{"compound": "triclinic (NSe2)(AsF6)", "space_group": "P1, No. 1", "system": "(1-10) slab", "method": "ML-r2SCAN+rVV10", "ionization potential [eV]": 8.2}
{"compound": "orthorhombic La2Pt6Ga", "space_group": "Cmmm, No. 65", "method": "ML-r²SCAN", "shear elastic modulus [GPa]": 49}
{"compound": "monoclinic LaAlTe2(10-1) surface", "space_group": "Pm, No. 6", "method": "ML-r²SCAN", "surface energy [J/m²]": 0.5}
{"compound": "amorphous Hf68Si14Ti11Al7 oxide", "method": "ML-r2SCAN with HSE06's shift", "remark": "a learned potential made the glass; this method failed a lab check", "estimated E_Tauc [eV]": 4.4}
{"compound": "orthorhombic PdCr", "space_group": "Pnma, No. 62", "system": "Cr–Pd antisite pair, charge: 0", "method": "ML-r²SCAN", "site-exchange energy for two neighboring atoms [eV]": 0.8}
{"compound": "orthorhombic Gd2Mg2O5(101) surface", "space_group": "Pnnm, No. 58", "system": "from the bulk band edges", "method": "ML-r²SCAN", "ionization potential [eV]": 5.2}
{"compound": "cubic BaPtP", "space_group": "P213, No. 198", "method": "ML-r²SCAN", "compression modulus [GPa]": 87}
{"compound": "SrAlNbIr2", "space_group": "I-4m2", "method": "ML-r²SCAN", "estimated energy band gap [eV]": 0.0}
{"compound": "Li2NiO2", "space_group": "Immm", "system": "(010) surface, from the bulk band edges", "method": "ML-r²SCAN", "ionization potential [eV]": 4.5}
{"compound": "monoclinic LiZr2Se6(101) surface", "space_group": "C2/c, No. 15", "method": "ML-r2SCAN+rVV10", "surface energy [J/m²]": 0.3}
{"compound": "hexagonal CaIr3B4", "space_group": "P63/m, No. 176", "system": "B–Ir antisite pair, charge: 0", "method": "ML-r²SCAN", "site-exchange energy for two neighboring atoms [eV]": 2.7}
{"compound": "amorphous Al0.86C0.14", "method": "ML-r2SCAN with HSE06's shift", "remark": "a learned potential made the glass; this method failed a lab check", "estimated E_Tauc [eV]": 2.1}